Estimates, from a fitted model

# ML-estimated bulk modulus [GPa]; ML-estimated Debye temperature [K]
MnMgAs 60 317
Ta4.293Nb0.477Te4 50 188
Y4Lu2Mg4OsPt4 90 225
FeSb2S0.15O3.85 47 260
KFeAs 35 242
SrKF3 (Pm-3m) 44 336
F2 4.0 157
Sn0.43Ir0.57O2 250 460
EuSn2 45 192
S3Si9B36C 160 1043
ScB4 200 1025
Pd0.7In0.3 150 254
Cr2GaNb 170 453
CaTi0.4Si1.6O5 (C2/c) 120 625
Be3Al1.97Cr0.03Si6O18 180 806
As2Te0.75Se2.25 29 191
Fe(ClO3)3 (P63) 24 268
Cr2SiN 200 664
Ca3YP3 60 385
Ba0.45La0.55FeO2.833 140 433
CeTe2Pd3S3 80 227
AgGdH2Se2O9 59 275
Zn0.74Fe0.054Mn0.126Cu0.08Sb1.99O4 52 266
K(OsSb3)4 100 252
Na2Si2Se5 20 184
Fe4LiO8Sc 160 558
CrAu 140 279
SiMo2 250 540
Hf4Si3O14 240 588
Te5Zn13 45 206
F0.99W0.01 4.7 154
YPbO3 120 350